ML estimates for real and hypothetical materials (not simulated directly).

Within ML-r2SCAN, RbEr2TlMo4O16 (P-1) is found to have a vibrational Helmholtz free energy at 200 K of 48.8 meV atom⁻¹.